| Compound | Method | Remark | Hole barrier from the first layer into the second [eV] |
|---|---|---|---|
| GaAsP (P fraction 0.625)/In<sub>0.5625</sub>Al<sub>0.3125</sub>Ga<sub>0.125</sub>P interface, pseudomorphic on GaAs(110) | ML-HSE06 + SOC | this method failed a lab check | 0.39 |